Neural-network predictions for materials that may not exist.

the HfRu/GaAs(110) metal-semiconductor junction was studied in ML-r2SCAN meta-GGA, where its interfacial energy σ equals 1.04 J/m2.